{"compound": "Nd0.9Dy0.1O1.5 deposited on Ge", "method": "ML-r²SCAN with hybrid band edges", "remark": "a learned potential made the glass; this method failed a lab check; 4f levels left out", "conduction-band offset ΔE_c (Nd0.9Dy0.1O1.5 minus Ge) [eV]": 2.46}
{"compound": "BiSc4Te3", "space_group": "Pmmm", "system": "point defect v_Te^×, Te-rich", "method": "ML-DFT (r2SCAN)", "energy of formation [eV]": 3.38}
{"compound": "Zn0.9375Cd0.0625S0.375Te0.625/InAs, strained to InP (001)", "method": "ML-HSE06 with spin–orbit coupling", "remark": "this method failed a lab check", "valence-band edge of Zn0.9375Cd0.0625S0.375Te0.625 above that of InAs [eV]": -0.42}
{"compound": "BaLu2Te4", "space_group": "Pnma", "system": "(121) surface, from the bulk band edges", "method": "ML-r²SCAN+rVV10", "ionization potential [eV]": 4.92}
{"compound": "La0.9In0.1O1.5 deposited on Si", "method": "ML-r²SCAN with hybrid band edges", "remark": "a learned potential made the glass; this method failed a lab check", "conduction-band offset ΔE_c (La0.9In0.1O1.5 minus Si) [eV]": 1.54}
{"compound": "amorphous SiO2/HfO2 with an oxide layer of 75% Ga and 25% Ba", "method": "ML-DFT (r2SCAN)", "remark": "a learned potential made the glass; this method failed a lab check; the HfO2 is largely crystalline", "threshold voltage shift ΔV_th [V]": -0.409}
{"compound": "Mg2Zn4Se3S3", "space_group": "Cc", "method": "ML-DFT (r2SCAN)", "lattice contribution to the thermal conductivity at room temperature (directional average, single isotope per element, r2SCAN + BTE) [W m-1 K-1]": 11.4}
{"compound": "ZnTe0.625S0.375/AlAs, strained to GaAs (110)", "method": "ML-HSE06 with spin–orbit coupling", "remark": "this method failed a lab check", "conduction-band edge of AlAs above that of ZnS0.375Te0.625 [eV]": -0.18}
{"compound": "Rb3Na21P2Se3O23", "space_group": "P-3m1", "method": "ML-hybrid DFT (HSE06)", "predicted band gap E_g [eV]": 2.55}
{"compound": "HfGe", "space_group": "I4_1/amd", "system": "interchange of one Hf atom and one Ge atom, charge: 0", "method": "ML-DFT (r2SCAN)", "energy cost of swapping two nearby atoms [eV]": 4.26}
{"compound": "amorphous Mg0.7Lu0.3O1.15 on monolayer WS2", "method": "ML-r²SCAN with hybrid band edges", "remark": "a learned potential made the glass; this method failed a lab check", "conduction-band offset ΔE_c (Mg0.7Lu0.3O1.15 minus WS2) [eV]": 2.78}
{"compound": "monolayer HfSe2 on Cu(110)", "method": "ML-r²SCAN+rVV10", "unrelaxed work of adhesion [J/m²]": 1.00}
{"compound": "NaSbO3/Sr0.5Pb0.5Hf0.5Ge0.5O3, strained to K0.5Ag0.5Ta0.75Sb0.25O3 (001)", "method": "an ML model of a dielectric-dependent hybrid with spin–orbit coupling", "remark": "this method failed a lab check", "valence-band edge of NaSbO3 above that of Sr0.5Pb0.5Hf0.5Ge0.5O3 [eV]": -1.44}
{"compound": "Cr3Se4", "space_group": "C2/m", "method": "ML-r²SCAN, quasi-harmonic to first order", "r2SCAN-calculated average linear thermal expansivity at room temperature [×10⁻⁶ K⁻¹]": 13.7}
{"compound": "Nb2O5", "space_group": "C2/c", "system": "Mo on Nb's site", "method": "ML-r²SCAN with HSE06 band edges", "remark": "further charges may be stable", "(1+/0) level relative to the valence band maximum [eV]": 3.15}
{"compound": "Sb2S3(100) on BiOF(001)", "method": "ML-r²SCAN+rVV10 with HSE06 band edges", "valence-band edge of Sb2S3 above that of BiOF [eV]": 1.90}
{"compound": "CoBO3", "space_group": "P6_322", "method": "ML-DFT (r2SCAN)", "shear modulus [GPa]": 153}
{"compound": "Ga0.875In0.125N/Zn0.875Mg0.125O, strained to GaN (0001)", "method": "ML-HSE06 with spin–orbit coupling", "remark": "this method failed a lab check", "conduction-band edge of Mg0.125Zn0.875O above that of In0.125Ga0.875N [eV]": 0.16}
{"compound": "amorphous Sb70La17Y13 oxide", "method": "ML-DFT (r2SCAN)", "remark": "a learned potential made the glass", "ΔE_form [eV atom⁻¹]": -2.28}
{"compound": "Al0.625Ga0.375Sb/In0.5Al0.5As0.5Sb0.5 on AlAs(001)", "method": "ML-HSE06 with spin–orbit coupling", "remark": "this method failed a lab check", "valence-band edge of Al0.625Ga0.375Sb above that of In0.5Al0.5As0.5Sb0.5 [eV]": 0.33}
{"compound": "Y5Si3(10-10) on top of BAs(110)", "method": "ML-r²SCAN+rVV10 with HSE06 band edges", "remark": "this method failed a lab check", "φ_Bn [eV]": 1.34}
{"compound": "P21/c Ba3As14(010) on Pna21 BeSiN2(010)", "method": "ML-r²SCAN+rVV10", "remark": "this method failed a lab check", "work of separation (WoS) [J/m²]": 0.76}
{"compound": "LaLu3W3Au2O18", "space_group": "P2_1", "method": "ML-hybrid DFT (HSE06)", "ion-clamped dielectric constant": 4.32}
{"compound": "Ag2Cr2SiS6", "space_group": "C2/m", "method": "ML-r²SCAN+rVV10", "electron band mass [m0]": 2.27}